Estimated by a model fitted to DFT

surrogate r²SCAN+rVV10 predicts that trigonal Li₂ZrF₆(101̄0) covered by MgCu2-type ScNi₂(100) (remark: this method failed a lab check: work of separation) has a work of separation per unit area of 1.16 J/m^2.
surrogate r²SCAN+rVV10 predicts that I-4 Zr3Te(101) on P-6m2 TaN(10-11) has a work of separation per unit area of 3.32 J/m^2.